Compound & Functional & Remark & Result \\
\hline
Zn$_{0.4375}$Cd$_{0.5625}$Se/Zn$_{0.8125}$Cd$_{0.0625}$Mg$_{0.125}$Se heterojunction, (001) orientation, at the in-plane lattice constant of InP & ML-HSE06 + spin-orbit coupling & this method failed a lab check & conduction band step from Zn$_{0.4375}$Cd$_{0.5625}$Se to Zn$_{0.8125}$Cd$_{0.0625}$Mg$_{0.125}$Se 0.4 eV \\
In$_{0.5625}$Al$_{0.4375}$As$_{0.4375}$Sb$_{0.5625}$/GaAs$_{0.375}$P$_{0.625}$ heterojunction, (001) orientation, at the in-plane lattice constant of GaAs & ML-HSE06 + spin-orbit coupling & this method failed a lab check & conduction band step from In$_{0.5625}$Al$_{0.4375}$As$_{0.4375}$Sb$_{0.5625}$ to GaAs$_{0.375}$P$_{0.625}$ 0.2 eV \\
Al$_{0.25}$Ga$_{0.75}$P/AlP heterojunction, (001) orientation, at the in-plane lattice constant of GaAs & ML-HSE06 + spin-orbit coupling & this method failed a lab check & conduction band step from Al$_{0.25}$Ga$_{0.75}$P to AlP -0.3 eV \\
InAs/In$_{0.25}$Al$_{0.6875}$Ga$_{0.0625}$As heterojunction, (110) orientation, at the in-plane lattice constant of InP & ML-HSE06 + spin-orbit coupling & this method failed a lab check & conduction band step from InAs to In$_{0.25}$Al$_{0.6875}$Ga$_{0.0625}$As 0.8 eV \\
In$_{0.25}$Al$_{0.75}$As$_{0.375}$Sb$_{0.625}$/GaAs$_{0.75}$P$_{0.25}$ heterojunction, (001) orientation, at the in-plane lattice constant of In$_{0.375}$Ga$_{0.625}$As & ML-HSE06 + spin-orbit coupling & this method failed a lab check & conduction band step from In$_{0.25}$Al$_{0.75}$As$_{0.375}$Sb$_{0.625}$ to GaAs$_{0.75}$P$_{0.25}$ -0.4 eV \\
MgSe$_{0.25}$Te$_{0.75}$/Al$_{0.5625}$Ga$_{0.4375}$As heterojunction, (001) orientation, at the in-plane lattice constant of InP & ML-HSE06 + spin-orbit coupling & this method failed a lab check & conduction band step from MgSe$_{0.25}$Te$_{0.75}$ to Al$_{0.5625}$Ga$_{0.4375}$As -0.4 eV \\
InAs$_{0.8125}$Sb$_{0.1875}$/InAs$_{0.625}$P$_{0.375}$ heterojunction, (001) orientation, at the in-plane lattice constant of InP & ML-HSE06 + spin-orbit coupling & this method failed a lab check & conduction band step from InAs$_{0.8125}$Sb$_{0.1875}$ to InAs$_{0.625}$P$_{0.375}$ 0.1 eV \\
In0.5625Ga0.4375As0.5625Sb0.4375/In0.625Al0.375As on In0.0625Ga0.9375Sb(001) & ML-HSE06 + spin-orbit coupling & this method failed a lab check & conduction band step from In$_{0.5625}$Ga$_{0.4375}$As$_{0.5625}$Sb$_{0.4375}$ to In$_{0.625}$Al$_{0.375}$As 0.2 eV \\
Si$_{0.46875}$Ge$_{0.5}$Sn$_{0.03125}$/Ge heterojunction, (001) orientation, at the in-plane lattice constant of GaAs & ML-HSE06 + spin-orbit coupling & this method failed a lab check & conduction band step from Si$_{0.46875}$Ge$_{0.5}$Sn$_{0.03125}$ to Ge 0.2 eV \\
GaAs$_{0.875}$Sb$_{0.125}$/ZnSe$_{0.8125}$Te$_{0.1875}$ heterojunction, (001) orientation, at the in-plane lattice constant of In$_{0.235}$Ga$_{0.765}$As & ML-HSE06 + spin-orbit coupling & this method failed a lab check & conduction band step from GaAs$_{0.875}$Sb$_{0.125}$ to ZnSe$_{0.8125}$Te$_{0.1875}$ 0.3 eV \\
In$_{0.625}$Al$_{0.375}$As$_{0.75}$Sb$_{0.25}$/Al$_{0.8125}$Ga$_{0.1875}$Sb heterojunction, (001) orientation, at the in-plane lattice constant of InAs & ML-HSE06 + spin-orbit coupling & this method failed a lab check & conduction band step from In$_{0.625}$Al$_{0.375}$As$_{0.75}$Sb$_{0.25}$ to Al$_{0.8125}$Ga$_{0.1875}$Sb 0.8 eV \\
Si$_{0.78125}$Ge$_{0.21875}$/Si$_{0.25}$Ge$_{0.71875}$Sn$_{0.03125}$ heterojunction, (001) orientation, at the in-plane lattice constant of Si & ML-HSE06 + spin-orbit coupling & this method failed a lab check & conduction band step from Si$_{0.78125}$Ge$_{0.21875}$ to Si$_{0.25}$Ge$_{0.71875}$Sn$_{0.03125}$ 0.2 eV \\